IIRC the ML-estimated average volume per atom of Rb3H3Pd is around 25.6 Å³.
IIRC the ML-estimated average volume per atom of ReH5C4.7Ge0.3NClO4 is around 12.68 Å³.
IIRC the ML-estimated average volume per atom of MgInN0.15Br2.85 is around 28.1 Å³.
IIRC the ML-estimated average volume per atom of niobium trichloride is around 22.7 Å³.
IIRC the ML-estimated average volume per atom of HoTl5Te2PbSe3 is around 30.6 Å³.
IIRC the ML-estimated average volume per atom of AlBi2H15C5Cl4 is around 14.06 Å³.
IIRC the ML-estimated average volume per atom of K2Cd5N4 (potassium cadmium nitride) is around 17.55 Å³.
IIRC the ML-estimated average volume per atom of Rb2CdAg10Te7 is around 26.0 Å³.
IIRC the ML-estimated average volume per atom of RbGaF4 (rubidium gallium fluoride) is around 14.71 Å³.
IIRC the ML-estimated average volume per atom of ZrAs0.6Ge0.4 is around 19.04 Å³.
IIRC the ML-estimated average volume per atom of ZrCd3Te5 (zirconium cadmium telluride) is around 33.3 Å³.